# Output of a DFT surrogate for real and hypothetical materials

Q: What does ML-r2SCAN give for trigonal BaMg24Sn16Sr7 (space group P-3m1)?
A: The R at λ = 450 nm is 59.9 %.

Q: What does ML-r2SCAN give for tetragonal HfMgZnZr (space group P4/nmm)?
A: The R at λ = 450 nm is 57.4 %.

Q: What does ML-r2SCAN give for monoclinic C4HoMo2Zr (space group P2/m)?
A: The R at λ = 450 nm is 43.8 %.

Task: estimate the ML-r2SCAN result for orthorhombic AlSc3 (space group Pmma).
Answer: R at λ = 450 nm 49.7 %